ML estimates for possibly hypothetical materials (not simulated directly)

formula & space group & functional & remark & result \\
\hline
film of TiAlN2 (001) (P4/mmm) [rock salt (100)] on MoTe2 (0001) (P6_3/mmc) & - & ML-r²SCAN+rVV10 & this method failed a lab check & W_sep 1.0 J/m^2 \\
Ag(001) on Na2O(111) (antifluorite structure) & - & ML-r²SCAN+rVV10 with HSE06 band edges & - & n-type SBH 2.4 eV \\
LiCa10La6Ni18SbPd & F-43m & ML-r²SCAN+rVV10 & - & estimated E_gap 0.0 eV \\
crystalline VN deposited on a-Al2O3, with 7 interfacial O atoms per nm² & - & ML-r²SCAN & a learned potential made the glass & unrelaxed work of separation 2.9 J/m^2 \\
film of PbTe (100) (Fm-3m) on RbYS2 (0001) (R-3m) & - & ML-r²SCAN+rVV10 & this method failed a lab check & W_sep 0.2 J/m^2 \\
Mn3Al3Fe9Ir & Immm & ML-r²SCAN & - & ωp 2.9 eV \\
AgCdV8Li3(210) slab & I4/mmm & ML-r²SCAN & - & WF 3.6 eV \\
Co3Hf & Pmmn & ML-r²SCAN & - & ωp 3.2 eV \\